Approximate values: calculated results with some random noise added.

The trap level E_t − E_v (-/3-) that approximate HSE06 assigns to tin replacing hafnium neighboring yttrium replacing hafnium in monoclinic HfO2 (P21/c) is 4.8 eV.
Within approximate r²SCAN, the trap level E_t − E_v (2+/+) for a fluorine divacancy in fluorite CaF2 comes to about 5.47 eV.
The predicted trap level E_t − E_v (+/2-) for carbon replacing nitrogen neighboring lithium replacing gallium in wurtzite GaN (P63mc) (remark: C_N–Li_Ga can rearrange into a lower defect), using approximate HSE06, is about 1.4 eV.
The table lists the approximate r²SCAN trap level E_t − E_v (+/0) for chlorine replacing carbon neighboring phosphorus replacing silicon in 4H-SiC (P63mc) as 1.9 eV.
The approximate r²SCAN functional places the trap level E_t − E_v (3-/4-) for calcium replacing aluminum neighboring germanium replacing aluminum in alpha-Al2O3 (remark: some electrons of Ca_Al–Ge_Al(-3) may be the host's own; some electrons of Ca_Al–Ge_Al(-4) may be the host's own) at about 7.14 eV.
Result for fluorine replacing oxygen neighboring hafnium replacing lanthanum in hexagonal La2O3 (P-3m1), approximate PBE0 level, trap level E_t − E_v (2+/+): 4.90 eV.
The value we adopt for the approximate HSE06 trap level E_t − E_v (+/0) of strontium replacing hafnium neighboring yttrium replacing hafnium in HfZrO4 (Pc, ordered alloy) (remark: the host may rearrange around Sr_Hf–Y_Hf(+1)) is 0.77 eV.
Using approximate PBE0, we find that the trap level E_t − E_v (+/0) for boron replacing silicon neighboring an interstitial hydrogen atom in alpha-quartz SiO2 is 0.10 eV.
If you need the trap level E_t − E_v (+/0) for zinc replacing copper in cuprite Cu2O, approximate r²SCAN gives about 0.45 eV.
Approximate HSE06 puts the trap level E_t − E_v (+/-) for sulfur replacing carbon neighboring an interstitial nitrogen atom in 4H-SiC at about 2.77 eV.
Question: For Al on Zr's site next to Ge on Zr's site in monoclinic ZrO2 (P21/c), what is the acceptor ionization energy (0/-) in approximate HSE06? Answer: about 1.43 eV.
Here the trap level E_t − E_v (-/2-) for B on N's site next to Be on B's site in h-BN (P63/mmc) is given by approximate HSE06 as about 4.4 eV.
Here the trap level E_t − E_v (+/0) for tantalum replacing zirconium neighboring an oxygen vacancy defect in monoclinic ZrO2 (P21/c) is given by approximate r²SCAN as 4.18 eV.
As for In on Ga's site next to Li on Ga's site in wurtzite GaN (P63mc), the trap level E_t − E_v (+/0) with approximate HSE06 comes out at about 0.56 eV.
Method: approximate PBE0; property: trap level E_t − E_v (0/2-); structure: S on N's site next to a vacancy of N in BN (F-43m) (remark: S_N–v_N(0) can rearrange into a lower defect; S_N–v_N(-2) can rearrange into a lower defect; S_N–v_N(-2) has rearranged away from the named sites; S_N–v_N can rearrange into a lower defect); value: about 5.45 eV.
